Rough figures, taken from calculations and perturbed at random

approximate r2SCAN run on β-trisilicon tetranitride, interstitial bromine diffusion, charge state -1 finished: migration barrier (along [0 0 1]) = 0.37 eV
approximate HSE06 run on zinc-blende GaP in F-43m, N on P's site next to a vacancy of P (remark: N_P–v_P can rearrange into a lower defect; v_P can rearrange into a lower defect) finished: binding energy (positive if they attract) (N_P(0) + v_P(-1) → N_P–v_P(-1)) = 0.48 eV